Machine-learning estimates, not calculations

{"compound": "tetragonal TaO2 (110)/trigonal La2O3 (0001) interface", "method": "surrogate r²SCAN+rVV10", "remark": "this method failed a lab check: work of separation", "work of interfacial separation [J m-2]": 1.96}
{"compound": "CsCl-type NdZn (100)/trigonal PtSe2 (0001) interface", "method": "surrogate r²SCAN+rVV10", "work of interfacial separation [J m-2]": 2.08}
{"compound": "hexagonal Pt2Si3 (0001)/body-centered tetragonal In (001) interface", "method": "surrogate r²SCAN+rVV10", "work of interfacial separation [J m-2]": 1.92}
{"compound": "cubic Co2MnGa (110)/cubic AcH2 (111) interface", "method": "surrogate r²SCAN+rVV10", "work of interfacial separation [J m-2]": 2.06}
{"compound": "rhombohedral BiFeO3 (11-20)/cubic ScPtSb (110) interface", "method": "surrogate r²SCAN+rVV10", "work of interfacial separation [J m-2]": 1.85}
{"compound": "hexagonal MgB2 (0001)/hexagonal YB2 (10-11) interface", "method": "surrogate r²SCAN+rVV10", "work of interfacial separation [J m-2]": 3.79}
{"compound": "hcp Os (0001)/trigonal Ge2As2Te5 (0001) interface", "method": "surrogate r²SCAN+rVV10", "remark": "this method failed a lab check: work of separation", "work of interfacial separation [J m-2]": 1.88}
{"compound": "P-6m2 MoC(11-20) on P63/mmc Nb2AlC(0001)", "method": "surrogate r²SCAN+rVV10", "work of interfacial separation [J m-2]": 5.17}
{"compound": "P-421c Pd4Se(001) on Fm-3m Co2MnSn(100)", "method": "surrogate r²SCAN+rVV10", "work of interfacial separation [J m-2]": 4.03}
{"compound": "hexagonal YB2 (10-11)/trigonal BaMg2Sb2 (10-11) interface", "method": "surrogate r²SCAN+rVV10", "remark": "this method failed a lab check: work of separation", "work of interfacial separation [J m-2]": 1.09}
{"compound": "hexagonal Tb (0001)/trigonal SrMg2Sb2 (0001) interface", "method": "surrogate r²SCAN+rVV10", "remark": "this method failed a lab check: work of separation", "work of interfacial separation [J m-2]": 1.7}
{"compound": "tetragonal Ti5Se4 (110)/fluorite CaF2 (111) interface", "method": "surrogate r²SCAN+rVV10", "remark": "this method failed a lab check: work of separation", "work of interfacial separation [J m-2]": 0.61}
{"compound": "fcc Pd (110)/cubic Na2S (111) interface", "method": "surrogate r²SCAN+rVV10", "remark": "this method failed a lab check: work of separation", "work of interfacial separation [J m-2]": 1.32}
{"compound": "Zn(0001) on W5Si3(101) (W5Si3 structure)", "method": "surrogate r²SCAN+rVV10", "remark": "this method has passed no lab check, and failed one on pairs that react", "work of separation (WoS) [J m-2]": 2.65}
{"compound": "rock-salt PaAs (100)/tetragonal AlGaAs2 (100) [zincblende (110)] interface", "method": "surrogate r²SCAN+rVV10", "remark": "this method failed a lab check: work of separation", "work of interfacial separation [J m-2]": 1.12}
{"compound": "tetragonal Hf3Ge2 (110)/D022 NbGa3 (101) interface", "method": "surrogate r²SCAN+rVV10", "work of interfacial separation [J m-2]": 3.68}
{"compound": "tetragonal TiAl (001)/cubic BAs (111)A interface", "method": "surrogate r²SCAN+rVV10", "remark": "this method failed a lab check: work of separation", "work of interfacial separation [J m-2]": 4.11}
{"compound": "Fm-3m Al(100) on Fd-3m TiW(110) [bcc (110)]", "method": "surrogate r²SCAN+rVV10", "work of interfacial separation [J m-2]": 3.9}
{"compound": "Fm-3m Co2FeAl(100) on Pbam Ru5Si3(100)", "method": "surrogate r²SCAN+rVV10", "work of interfacial separation [J m-2]": 4.31}
{"compound": "cubic Cu3Au (111)/trigonal Ni2In3 (10-10) interface", "method": "surrogate r²SCAN+rVV10", "work of interfacial separation [J m-2]": 2.6}
{"compound": "Fd-3m ZrW2(100) on I41/a CaWO4(001)", "method": "surrogate r²SCAN+rVV10", "remark": "this method failed a lab check: work of separation", "work of interfacial separation [J m-2]": 2}
{"compound": "Pnma Cr3C(010) on Pm-3m MgAg(110)", "method": "surrogate r²SCAN+rVV10", "work of interfacial separation [J m-2]": 3.37}
{"compound": "rhombohedral NiS (10-11)/P-AuBr (001) interface", "method": "surrogate r²SCAN+rVV10", "remark": "this method failed a lab check: work of separation", "work of interfacial separation [J m-2]": 0.24}
{"compound": "orthorhombic GeF2 (011)/tetragonal InGaSb2 (100) [zincblende (110)] interface", "method": "surrogate r²SCAN+rVV10", "work of interfacial separation [J m-2]": 0.25}